In place of calculations or measurements, all entries below give a machine-learned model's estimate of what the named method would yield. Some random noise has been added.

With exchange and correlation described by ML-r2SCAN+rVV10, the relaxed separation work (lower of the values for leaving the impurity on the film or on the substrate) for the Au(001)/polar orthorhombic hafnia-type ZrO2(210) interface with F impurities at 2.6e14 cm⁻² (remark: this method failed a lab check: a work of adhesion's change between two substrates) is about 1.31 J/m².
According to ML-r2SCAN+rVV10, the relaxed work of separation (cost per unit area of detaching the film, with the impurity on the more favourable face) for a layer of Sb(0001) on a substrate of Fe2P-type Pd2Si(11-21) with 1.2e15 atoms/cm² of B sandwiched between them (remark: this method has passed no lab check, and failed one on pairs that react) equals about 0.4 J/m².
The relaxed work of adhesion for Mo(110) on pseudobrookite-type Ta3N5(110) with F at 1.8 atoms per nm² between them (remark: not checked against measurements), according to ML-r2SCAN, is about 1.9 J/m2.
The ML-r2SCAN functional places the film-substrate work of separation (including relaxation, with the impurity remaining on the surface where it is more stable) for the Rh(001)/In2O3(110) (bixbyite structure) interface after the addition of 9.0e14 C atoms per square centimetre (remark: not checked against measurements) at 1.15 J/m².
We consider Mg(0001) on Hf-ended orthorhombic perovskite-type SrHfO3(101) with S at 9.8 atoms per nm² where the two meet (remark: this method failed a lab check: a work of adhesion's change between two substrates), for which the ML-r2SCAN+rVV10 film-substrate work of separation (including relaxation, with the impurity remaining on the surface where it is more stable) is 1.62 J/m2.
At the ML-r2SCAN level, the interfacial work of separation (both surfaces relaxed, impurity retained by the one that binds it more strongly) for the interface between Ta(110) and MgAl2O4(001) (spinel structure) containing 1.2e15 atoms/cm² of C (remark: not checked against measurements) is 0.5 J/m².
ML-r2SCAN+rVV10 predicts the relaxed separation energy per unit area for Pd(111) on TiN(110) (rock salt structure) with Cl at a coverage of 1/3 ML trapped beneath the film (remark: this method has passed no lab check, and failed one on pairs that react) to be about 0.5 J/m².
